Estimated by a model fitted to DFT

| Crystal | Method | Remark | Interfacial work of separation [J/m2] |
|---|---|---|---|
| hexagonal dysprosium (10-11)/cubic gallium nitride (110) interface | estimated r2SCAN+rVV10 | this method failed a lab check: work of separation | 3.03 |
| Pnma Ni2Si(100) on R-3m Tl2O(0001) | estimated r2SCAN+rVV10 | this method failed a lab check: work of separation | 1.28 |
| hexagonal lithium peroxide (10-10)/monoclinic Ba2Bi2O5 (100) interface | estimated r2SCAN+rVV10 | - | 0.65 |
| hexagonal titanium (0001)/trigonal calcium metaantimonate (10-12) interface | estimated r2SCAN+rVV10 | this method failed a lab check: work of separation | 5.55 |
| iridium (001) bonded to SrO-terminated cubic perovskite-structured strontium titanate (001) | estimated r2SCAN+rVV10 | this method failed a lab check: a work of adhesion's change between two substrates | 1.23 |
| orthorhombic V3B4 (110)/tetragonal trinickel phosphide (110) interface | estimated r2SCAN+rVV10 | - | 4.31 |
| orthorhombic nickel monosilicide (111)/hexagonal strontium (0001) interface | estimated r2SCAN+rVV10 | - | 2.25 |
| orthorhombic osmium diphosphide (101)/cubic zinc aluminate (100) interface | estimated r2SCAN+rVV10 | - | 2.33 |